crystal, space group, method, ΔE_f [eV atom⁻¹]
HfTaIr, "Imma, no. 74", ML-r²SCAN, -0.7